Predictions of a model fitted to DFT for real and hypothetical materials (not calculations).

At the ML-HSE06 level, N on O's site in MgSn2O5 (Cmcm) (remark: further charges may be stable) shows a transition level above valence band (+1/0) of 0.72 eV.
At the ML-r²SCAN+rVV10 with HSE06 band edges level, an Ag₂GeS₃ (100)/InGaAs₂ (001) [zincblende (100)] stack shows a valence offset (film less substrate) of -1.22 eV.
At the ML-r2SCAN level, the (11-20) surface of Ga3SiCN3 (P3m1) shows an ionization energy of 5.40 eV.
At the ML-r²SCAN with HSE06 band edges level, Si on Ga's site in Ga3O3(PO4) (R3m) (in the growth that favours it most) (remark: further charges may be stable) shows a formation energy with Fermi level in mid gap of 0.07 eV.
At the ML-HSE06 level, K2Na2Ac2Mg2O7 (P-1) shows an electronic permittivity of 3.05.
At the ML-r2SCAN level, Sc on β-Ga2O3(010) shows an interface energy of -6.33 J/m².
At the ML-r²SCAN+U and HSE06 level, orthorhombic perovskite NdVO₃ shows an electronic permittivity of 4.91.
According to ML-BEEF-vdW, on RPBE's structures, the (101̄0) facet of hexagonal YPd₂Cu₃ (P6/mmm) has an adsorption energy of S by BEEF-vdW of -2.66 eV.
According to ML-r2SCAN, Hf₂₆.₉Sr₆.₅Al₂.₅O₆₄.₁ glass (remark: a learned potential made the glass) has a static dielectric constant of 16.7.
According to ML-r2SCAN, monoclinic Ti₁₆Si₃₁As (C2) has a bulk modulus of 147 GPa.
According to ML-HSE06, the (001) facet of monoclinic Ca₃Ga₂N₄ (C2/c) (from the bulk band edges) has an ionization energy of 3.67 eV.
At the ML model of the study of adsorption in HSE06 (starting from r²SCAN's structures) level, the (105) facet of orthorhombic La₂CoN (Immm) shows an adsorption energy of H by HSE06 of -0.91 eV.
According to ML-r2SCAN, MgCaGa4Se8 (F-43m) (remark: without LO-TO splitting) has a highest zone-center phonon of 297 cm⁻¹.
At the ML-r²SCAN+rVV10 level, melt-quenched amorphous (ZrO2)0.725(Al2O3)0.117(Y2O3)0.053(HfO2)0.105 (remark: a learned potential made the glass) shows a density of 5.51 g/cm³.
According to ML-r2SCAN, Zr2Al4Sn (I-4m2) has a bulk modulus of 106 GPa.
At the ML-r2SCAN level, the a-Al₂O₃–Sc₃Mn interface (remark: a learned potential made the glass; this method failed a lab check) shows an effective work function of 3.42 eV.
At the ML-r²SCAN+U level, the (60-1) surface of Cu2NiF6 (C2/m) shows a surface energy of 0.49 J/m².
According to ML-r2SCAN, Sr2Zn4GaFe2Ir (C2/m) has a plasma frequency of 2.31 eV.
At the ML-r2SCAN level, monoclinic Cr₂ThGeNb₂O₁₂ (C2/c) shows a bulk modulus of 205 GPa.
At the ML-HSE06 + spin-orbit coupling level, a Hg₀.₃₁₂₅Mg₀.₆₈₇₅Se₀.₈₁₂₅Te₀.₁₈₇₅/In₀.₁₂₅Al₀.₈₇₅As heterostructure on a (001) GaSb substrate (remark: this method failed a lab check) shows an electron barrier from the first layer into the second of 0.42 eV.
According to ML-r2SCAN, amorphous Si79Al16P5 oxynitride with 46% N (remark: a learned potential made the glass) has a static dielectric constant of 6.59.
At the ML-r2SCAN level, amorphous Si84Ta16 oxynitride with 10% N (remark: a learned potential made the glass) shows a formation energy of -2.68 eV/atom.
According to ML-r²SCANh, Zr2SnO6 (Pbcn) (remark: without LO-TO splitting) has a highest zone-center phonon of 783 cm⁻¹.
At the ML-r2SCAN level, tetragonal Mg₁₂Ga₃Ag₂Ge (I4̄) shows a formation energy of -0.11 eV per atom.
According to ML-r²SCAN+rVV10 with HSE06 band edges, an YSb (100)/Ba₂ZnN₂ (001) stack (remark: this method failed a lab check) has an electron barrier of 0.57 eV.
At the ML-r²SCAN+U level, BaTaV2O8 (C2/m) shows a plasma frequency of 1.10 eV.
At the ML-r2SCAN level, the neutral O vacancy in trigonal PdP₂O₆ (P3̄1m) (O-rich conditions) shows a formation energy of 4.28 eV.
At the ML-r²SCAN with HSE06 band edges level, As at the O position in monoclinic K₂ZrO₃ (C2/c) (at the defect's most favorable μ limit) (remark: further charges may be stable) shows a formation energy with Fermi level in mid gap of 2.49 eV.
At the ML-HSE06 + spin-orbit coupling level, an In₀.₇₅Al₀.₂₅As/In₀.₉₃₇₅Ga₀.₀₆₂₅As heterostructure on a (110) InP substrate (remark: this method failed a lab check) shows an electron barrier from the first layer into the second of -0.33 eV.
According to ML-r²SCAN+rVV10, a cubic La (100)/RuIn₃ (100) junction (remark: this method failed a lab check) has a work of separation of 2.51 J/m².
At the ML-r²SCAN+rVV10 level, an AlSb (100)/NbRh₃ (100) junction (remark: this method failed a lab check) shows a work of separation of 3.66 J/m².
According to ML-r²SCAN+rVV10, Si₂₅.₈Zn₄.₂B₃.₅Hf₁.₈O₆₄.₇ glass (remark: a learned potential made the glass) has a Young's modulus of 59 GPa.